Estimates for ideal, clean interfaces

## titanium trialuminide (101) on a gallium(100) substrate
ML-estimated r2SCAN+rVV10 results
work of separation: 2.71 J/m²

## yttrium phosphate (100) on a CaO$_{2}$H$_{2}$(0001) substrate
ML-estimated r2SCAN+rVV10 results
work of separation: 0.57 J/m²

## Pm-3m LaZn(100) on P63/mmc Mg(10-11)
ML-estimated r2SCAN+rVV10 results
work of separation: 1.82 J/m²

## Fm-3m RbF(100) on I4/mmm Sm2O2Te(103)
ML-estimated r2SCAN+rVV10 results
work of separation: 0.54 J/m²

## TmIn$_{3}$(110) on a zirconium(10-10) substrate
ML-estimated r2SCAN+rVV10 results
work of separation: 2.72 J/m²

## HfW$_{2}$(111) on a tungsten disilicide (110) substrate
ML-estimated r2SCAN+rVV10 results
work of separation: 5.09 J/m²

## P63/mmc NiSb(0001) on R-3m Bi2Te3(0001)
ML-estimated r2SCAN+rVV10 results
remark: this method failed a lab check: work of separation
work of separation: 1.4 J/m²

## Pm-3m Pd3Sn(100) on Cmcm YSi(010)
ML-estimated r2SCAN+rVV10 results
work of separation: 3.18 J/m²

## MnIr(112) on a copper gallium diselenide (110) substrate
ML-estimated r2SCAN+rVV10 results
remark: this method failed a lab check: work of separation
work of separation: 2.14 J/m²

## copper(110) on an YNiBi(110) substrate
ML-estimated r2SCAN+rVV10 results
remark: this method failed a lab check: work of separation
work of separation: 2.44 J/m²

## Fd-3m LuIr2(111) on Pnma GeS(100)
ML-estimated r2SCAN+rVV10 results
remark: this method failed a lab check: work of separation
work of separation: 2.09 J/m²

## hexagonal cadmium sulfide (11-20) on an aluminum arsenide (110) substrate
ML-estimated r2SCAN+rVV10 results
work of separation: 0.76 J/m²

## cesium(111) on a platinum(110) substrate
ML-estimated r2SCAN+rVV10 results
work of separation: 1.74 J/m²

## Fm-3m Pt(100) on F-43m InP(111)A
ML-estimated r2SCAN+rVV10 results
remark: this method failed a lab check: work of separation
work of separation: 3.27 J/m²

## CuAu(101) in contact with tin dioxide (110) (rutile structure)
ML-estimated r2SCAN+rVV10 results
remark: this method failed a lab check: a work of adhesion's change between two substrates
work of separation: 1.42 J/m²

## Fe$_{3}$Al$_{2}$Si$_{4}$(010) on a cadmium diphosphide (100) substrate
ML-estimated r2SCAN+rVV10 results
remark: this method failed a lab check: work of separation
work of separation: 1.34 J/m²

## iridium oxide (110) on a zinc(0001) substrate
ML-estimated r2SCAN+rVV10 results
work of separation: 2.11 J/m²

## I4/mcm V5Si3(110) on F-43m ZnSe(110)
ML-estimated r2SCAN+rVV10 results
remark: this method failed a lab check: work of separation
work of separation: 2.15 J/m²

## SrNbO$_{3}$(101) on a zinc-blende boron nitride (100) substrate
ML-estimated r2SCAN+rVV10 results
remark: this method failed a lab check: work of separation
work of separation: 2.44 J/m²

## Fm-3m PtSn2(110) on I4/mmm Ba2ZrS4(001)
ML-estimated r2SCAN+rVV10 results
remark: this method failed a lab check: work of separation
work of separation: 0.58 J/m²

## niobium(110) in contact with osmium dioxide (110) (rutile structure)
ML-estimated r2SCAN+rVV10 results
remark: this method has passed no lab check, and failed one on pairs that react
work of separation: 4.31 J/m²

## nickel monoaluminide (110) in contact with tin monoxide (001) (litharge structure)
ML-estimated r2SCAN+rVV10 results
remark: this method failed a lab check: a work of adhesion's change between two substrates
work of separation: 0.94 J/m²

## diplatinum silicide (101) on a tantalum nitride (10-10) [P-6m2] substrate
ML-estimated r2SCAN+rVV10 results
work of separation: 1.37 J/m²

## iridium(001) in contact with Sc-terminated scandium diboride (11−21) (aluminium diboride structure)
ML-estimated r2SCAN+rVV10 results
remark: this method has passed no lab check, and failed one on pairs that react
work of separation: 4.19 J/m²